Note: every value here is a machine-learned estimate of the named method's result; none was calculated or measured. Some random noise has been added.

The value we adopt for the surrogate r2SCAN segregation energy (negative when the best interface site is more stable than a site inside the semiconductor) of the amorphous TiO2/Si(001) interface with the Au interstitial (remark: an idealized interface; a learned potential made the glass) is -1.50 eV.
Next is Ni(111) on baddeleyite-type HfO2(001) with 1.3e15 Mg atoms per square centimetre where the two meet (remark: this method failed a lab check: a work of adhesion's change between two substrates), where surrogate r2SCAN+rVV10 puts the work of separation (relaxed separated slabs minus the joined interface, per unit area, with the impurity on its preferred side) at 1.4 J/m2.
The interfacial work of separation (both surfaces relaxed, impurity retained by the one that binds it more strongly) that surrogate r2SCAN+rVV10 assigns to the Cr(110)/Zr-ended SrZrO3(101) (orthorhombic perovskite structure) interface after the addition of an amount of H equivalent to 0.33 ML (remark: this method failed a lab check: a work of adhesion's change between two substrates) is about 1.5 J/m².
The surrogate HSE06 value of the defect-defect binding energy for a pair of adjacent defects in BAs (F-43m) comprising a vacant B site and Cd on the B sublattice (remark: all defects neutral) is 1.6 eV.
Question: For an interface between Sc5Sn3 and Si(001) containing a substitutional P atom (remark: an idealized interface), what is the minimum segregation energy (interface minus semiconductor interior, at the most favourable site) in surrogate r2SCAN? Answer: about -1.75 eV.
We consider Cl on the Si sublattice directly beside a substitutional Nb atom in Si, for which the surrogate HSE06 neutral complex binding energy is 2.1 eV.
Within the surrogate r2SCAN approximation, the work of separation after relaxation for an overlayer of Ag(111) on FeB-type HfSi(111) with C at a coverage of 0.31 ML at the buried interface (remark: not checked against measurements) takes the value 1.5 J/m².
Based on surrogate HSE06, the binding energy of the added interstitial for a single InV defect in Si after capturing Pt at an interstitial site (remark: all defects neutral) is estimated at 3.8 eV.
For a system consisting of zinc-blende ZnTe with an extra Li atom between lattice sites sitting right next to F on the Te sublattice, the surrogate HSE06 neutral-state binding energy is 1.1 eV.
In the case of a single P atom replacing Si at the boundary between Si(110) and a film of W (remark: an idealized interface), the solute segregation energy (energy with the dopant at its preferred interface site less that with it in the semiconductor) from surrogate r2SCAN is about -0.9 eV.
Method: surrogate HSE06; property: interstitial trapping energy; structure: the complex formed when interstitial vanadium joins a vacancy decorated with three Mg on adjacent substitutional sites in germanium (remark: all defects neutral); value: about 2.5 eV.
Property: pair stabilization energy (energy saved by combining two neutral defects into a neutral complex); system: substitutional Y on the Si site and Co occupying one Si site side by side in silicon; surrogate HSE06 value: 2.1 eV.
[surrogate r2SCAN] The interfacial segregation energy (energy at the preferred interface site, taking the semiconductor interior as zero) for a single As atom replacing Ge at the interface of Ge(001) with an overlayer of Bi (remark: an idealized interface) is about -0.81 eV.
